Rough figures, taken from calculations and perturbed at random

Gallium substituting for hafnium complexed with tungsten substituting for hafnium in hafnium zirconate (Pc) (compositionally ordered alloy) was studied in approximate hybrid DFT (HSE06) (remark: a level of Ga_Hf–W_Hf may be missing), where its binding energy of the complex (positive = bound) for Ga_Hf⁻ + W_Hf⁰ → (Ga_Hf–W_Hf)⁻ equals 0.25 eV.
Carbon substituting for oxygen complexed with titanium substituting for hafnium in polar orthorhombic hafnium dioxide (Pca2₁) was studied in approximate hybrid DFT (HSE06), where its binding energy of the complex (positive = bound) for C_O²⁻ + Ti_Hf⁻ → (C_O–Ti_Hf)³⁻ equals -0.75 eV.